Estimates for ideal, clean interfaces

Fm-3m LaH2(111) covered by P-3m1 Ta2C(0001) by estimated r²SCAN+rVV10 -> work of separation 2.4 J/m²
P21/m ZrS3(001) covered by Imm2 Cu2GeTe3(010) by estimated r²SCAN+rVV10 (remark: this method failed a lab check: work of separation) -> work of separation 0.2 J/m²
I4/mmm TiAl3(001) covered by Fm-3m Ir(100) by estimated r²SCAN+rVV10 -> work of separation 6.3 J/m²
I41/amd Sn(101) covered by P63/mmc Zr(0001) by estimated r²SCAN+rVV10 -> work of separation 3.1 J/m²
Zn(0001)/MoSi-ended Mo3Si(001) by estimated r²SCAN+rVV10 (remark: this method has passed no lab check, and failed one on pairs that react) -> work of separation 2.5 J/m²
P-3m1 ZrSe2(0001) on P-3m1 CaI2(0001) by estimated r²SCAN+rVV10 -> work of separation 0.2 J/m²
Im-3m Cs(110) on Pnnm Pd2B(010) by estimated r²SCAN+rVV10 -> work of separation 1.2 J/m²
I4/mcm Fe2B(211) covered by I4/mmm TiH2(101) by estimated r²SCAN+rVV10 -> work of separation 3.3 J/m²
Fm-3m Ca(110) covered by Fm-3m ThN(111) by estimated r²SCAN+rVV10 -> work of separation 1.7 J/m²
Fd-3m Si(100) covered by P63/mmc Re(10-11) by estimated r²SCAN+rVV10 (remark: this method failed a lab check: work of separation) -> work of separation 4.4 J/m²
R-3m NaHoS2(0001) covered by P21212 Pd7Se4(110) by estimated r²SCAN+rVV10 (remark: this method failed a lab check: work of separation) -> work of separation 0.8 J/m²
P63/mmc ScAl3C3(0001) covered by Pnma SrY2O4(100) by estimated r²SCAN+rVV10 -> work of separation 2.3 J/m²
V(110) on Ta3N5(110) (pseudobrookite structure) by estimated r²SCAN+rVV10 (remark: this method failed its lab check) -> work of separation 3.8 J/m²
R-3m RbHoO2(10-11) covered by Cmcm TlI(111) by estimated r²SCAN+rVV10 -> work of separation 0.6 J/m²
P42/mnm TaO2(101) on P-6m2 WC(11-20) by estimated r²SCAN+rVV10 -> work of separation 4 J/m²
Cmcm HfSi2(010) covered by P4/mbm Nb3Si2(110) by estimated r²SCAN+rVV10 -> work of separation 4 J/m²
P-3m1 HfSe2(0001) covered by Pm-3m Ti3InN(111) by estimated r²SCAN+rVV10 (remark: this method failed a lab check: work of separation) -> work of separation 1.2 J/m²
P-3m1 Ta2C(0001) on Pm-3m ScPd3(111) by estimated r²SCAN+rVV10 -> work of separation 4.4 J/m²
P63/mmc PtSn(10-10) covered by Cmcm TiSi2(001) by estimated r²SCAN+rVV10 -> work of separation 1.8 J/m²
Pm-3m HfRu(110) on P63/mmc MnSb(10-10) by estimated r²SCAN+rVV10 -> work of separation 2.6 J/m²
Os(0001)/W2C(111) by estimated r²SCAN+rVV10 (remark: this method has passed no lab check, and failed one on pairs that react) -> work of separation 4.4 J/m²
P6/mmm TaB2(0001) on I4/mcm Mo5Si3(101) by estimated r²SCAN+rVV10 -> work of separation 5 J/m²
P4/nmm LaCuOSe(100) covered by I-43m Pd16S7(110) by estimated r²SCAN+rVV10 (remark: this method failed a lab check: work of separation) -> work of separation 1.6 J/m²
Cmmm Ta5B6(010) covered by P6422 TaSi2(10-10) by estimated r²SCAN+rVV10 -> work of separation 4 J/m²